Estimates for ideal, clean interfaces

Ag₃Sn(001) grown on hexagonal MoTe₂(0001) by estimated r2SCAN+rVV10 (remark: this method failed a lab check: work of separation) => ideal work of separation 0.55 J/m²